# Approximate values from a learned model for known or invented materials

Compound; Symmetry; Functional; v_l [km/s]
ordered La2BiSb0.5As0.5; P2/m; ML-r²SCAN+rVV10; 3.83
ScNbRu2; F-43m; ML-r2SCAN meta-GGA; 6.13
ThCu2GeBi2O9; Amm2; ML-r²SCAN+U; 4.77
BaCaMgWO6; P1; ML-r2SCAN meta-GGA; 6.03
Pd8Ga2Al; C2/m; ML-r2SCAN meta-GGA; 4.60
BaSrRaMgSi2O8; P3m1; ML-r2SCAN meta-GGA; 5.80
In4Ga3Sn; Pc; ML-r2SCAN meta-GGA; 2.99
ordered Ba1.5Sr0.5AcNd3O8; P2/m; ML-r2SCAN meta-GGA; 5.02
CsLaHgTe3; Cmcm; ML-r²SCAN+rVV10; 2.44
SrIr2Sb2; P4/nmm; ML-r2SCAN meta-GGA; 3.90
Mn16Pd7PtF48; R-3m; ML-r2SCAN meta-GGA; 5.19
La3ScSb2; Immm; ML-r²SCAN+rVV10; 3.90